# Surrogate-model predictions for real and hypothetical materials

We ran ML-r²SCAN with HSE06 band edges on antisite Sr on the Y sublattice in double perovskite strontium yttrium tantalate (remark: further charges may be stable) and found that its (0/-) defect level above the top of the valence band is 1.10 eV.
We ran ML-HSE06 + SOC on the junction between Zn0.875Cd0.125Se and In0.375Ga0.625As0.625P0.375, (001) orientation, at the in-plane lattice constant of ZnSe (remark: this method failed a lab check) and found that its conduction band lineup (In0.375Ga0.625As0.625P0.375 measured from Zn0.875Cd0.125Se) is -0.13 eV.
We ran ML-r²SCAN+rVV10 with HSE06 band edges on a Se vacancy defect in hafnium triselenide (HfSe3) (space group #11) (in the growth limit that most favours this defect) (remark: further charges may be stable) and found that its formation energy with the Fermi level at midgap is 0.53 eV.
When MgV2Co2Sb3Pd (space group Cc) is calculated with ML-HSEsol, the static εr is 30.4.